| Crystal | Space group | Functional | Atomic volume [Å³/atom] |
|---|---|---|---|
| RbCeReN4 | P21/m, #11 | ML-DFT (r2SCAN) | 19.4 |
| MnFe2B2 | Cmmm, #65 | ML-DFT (r2SCAN) | 8.94 |
| chalcopyrite zinc tin antimonide | - | ML-HSE06+D3 | 29.8 |
| ordered BaTe0.5S0.5 | P4/mmm, #123 | ML-r2SCAN+rVV10 | 37.5 |
| ordered ZrGa1.5Al2.5 | P-4m2, #115 | ML-DFT (r2SCAN) | 17.2 |
| Tm7Hf7Si4Ge4 | P-4m2, #115 | ML-r2SCAN+rVV10 | 21.0 |
| ZrCrO5 | Pnma, #62 | ML-r2SCAN+rVV10 | 15.2 |
| SrGeCO5 | Cc, #9 | ML-r2SCAN+rVV10 | 12.0 |